Machine-learning estimates for possibly hypothetical materials

CaMoO4 [I41/a]
functional: ML-r2SCAN
high-frequency dielectric constant ε∞ (r2SCAN): 3.8

Al2Ge2O7(11-1) (C2/c) on a MgO2H2(0001) (P-3m1) substrate
functional: ML-r²SCAN+rVV10
remark: this method failed a lab check
work per unit area to separate the interface into two free surfaces: 0.5 J/m^2

LiGeSe2 [P-1], (-112) surface, from the bulk band edges
functional: ML-HSE06
IP: 5.9 eV

C2/m Ni3Sn4(20-1) on Ia-3 Sc2O3(110)
functional: ML-r²SCAN+rVV10
remark: this method failed a lab check
work per unit area to separate the interface into two free surfaces: 1.0 J/m^2

Sc2SeTe2 [Immm], (010) facet, from the bulk band edges
functional: ML-HSE06
IP: 5.2 eV

Al4Ga7Cu [P-3m1]
functional: ML-r2SCAN
modulus of rigidity: 17 GPa

Tc6Cr6B3C7 [I-4m2]
functional: ML-r2SCAN
B0: 309 GPa

amorphous Cu53K33P9Mg5 oxide
functional: ML-r²SCAN+rVV10
remark: a learned potential made the glass
Young's modulus E: 37 GPa